Surrogate-model predictions

m-hafnia, molybdenum-scandium pair (MoHf–ScHf)
functional: surrogate DFT-HSE06
remark: shallow levels aren't counted
(2+/+) double donor level above the valence band: 0.14 eV

4H-silicon carbide, platinum-manganese pair (Pt_C–Mnᵢ)
functional: ML-DFT-HSE06
remark: shallow levels aren't counted
(0/-) acceptor level above the valence band: 2.35 eV